# Surrogate-model predictions for materials that may not exist

| Formula | Space group | Case | Theory | Remark | Result |
|---|---|---|---|---|---|
| FeLi3Cl5 | #97 | - | ML-hybrid DFT (HSE06) | - | estimated band gap 3.86 eV |
| Ba3Nb2O8 | R-3m | - | ML-HSE06, on the structure from r2SCAN | - | electronic permittivity in HSE06 3.39 |
| P-43n Ag3PO4(110) covered by Pm-3m YMg(100) | - | - | ML-r2SCAN+rVV10 with HSE06 band edges | this method failed a lab check | electron barrier 0.16 eV |
| Ti4Pb2N3 | #166 | - | ML-DFT (r2SCAN) | - | estimated band gap 0.00 eV |
| Ni16Mg7PbO32 | #5 | - | ML-r2SCAN+U+rVV10 | - | hole mass 4.7 m_e |
| melt-quenched amorphous Si0.76La0.24O0.79N0.73 | - | - | ML-r2SCAN+rVV10 | a learned potential made the glass | density 3.88 g/cm³ |
| BiLiTeSe | #10 | - | ML-DFT (r2SCAN) | - | hole mass 0.54 m_e |
| GeSn3O7 | #11 | neutral missing germanium atom, at the Ge-rich extreme | ML-DFT (r2SCAN) | - | formation energy 3.24 eV |
| I4_1/a CaWO4(001) on an Immm K2PtS2(011) substrate | - | - | ML-r2SCAN+rVV10 with HSE06 band edges | - | valence offset (film less substrate) -4.01 eV |
| (110) SrSi2O5 surface | #215 | - | ML-RPBE | - | adsorption energy of CO by RPBE -0.34 eV |
| GaN channel with an amorphous Hf0.6Sm0.4N1.2 dielectric | - | - | ML-r2SCAN with hybrid band edges | a learned potential made the glass; this method failed a lab check; 4f levels left out | electron barrier 0.27 eV |
| ordered BeTe0.5S0.5 | #10 | - | ML-DFT (r2SCAN) | - | static dielectric constant 7.8 |